The numbers that follow are not calculations or measurements: all are machine-learned estimates of what the specified method would give. Some random noise has been added.

Checked the ML-predicted DFT (r2SCAN) interfacial work of separation for the Re (0001)/Mo2N (001) boundary decorated with B at an areal density of 14.4 nm^-2 (remark: not checked against measurements) and got 3.6 J/m^2.
The ML-predicted hybrid DFT (HSE06) data give the binding energy of the complex (neutral defects, energy cost of separating the pair) for a tantalum substitutional on gallium paired with an antimony substitutional on arsenic in zinc blende GaAs as 0.0 eV.
Density functional theory with ML-predicted hybrid DFT (HSE06) puts the defect binding energy (pair and separate parts all uncharged, positive means bound) for the Hf adatom taken up by a vacancy on the Mo sublattice in 1L-MoTe2 at 4.08 eV.
Turning to Sc at an interstitial site trapped by a monovacancy with two B substituted in its first shell in diamond cubic Si, the ML-predicted hybrid DFT (HSE06) attachment energy (one extra neutral interstitial joining a neutral cluster, positive if bound) amounts to about 4.4 eV.
Density functional theory with ML-predicted hybrid DFT (HSE06) puts the binding energy (positive means attraction) for neutral pair from neutral constituents for a complex of an O monovacancy and the Hf interstitial in anatase (TiO2) at -0.24 eV.
The binding energy (positive if they attract) (between neutral defects) obtained with ML-predicted hybrid DFT (HSE06) for the (Sn_{Ti} + Crᵢ) complex in antiferrodistortive SrTiO₃ is 0.5 eV.
The ML-predicted hybrid DFT (HSE06) result for the association energy (neutral defects, positive = bound) of F on Ge's site next to interstitial Li in diamond-cubic Ge (Fd-3m) is 1.4 eV.
With the ML-predicted hybrid DFT (HSE06) functional, the binding energy (neutral defects, isolated defects minus complex) for the (V_Sc + As_O) complex in cubic scandia (Ia-3) works out to about 5.18 eV.
With the ML-predicted hybrid DFT (HSE06) functional, the Eb for neutral pair from neutral constituents (energy cost of separating the pair) for Ni on Sc's site next to interstitial Mo in cubic Sc2O3 (Ia-3) works out to 2.57 eV.
Within ML-predicted hybrid DFT (HSE06), the binding energy (positive if they attract) (between neutral defects) for Na on Ga's site next to interstitial Ru in wurtzite GaN (P63mc) comes to 4.67 eV.
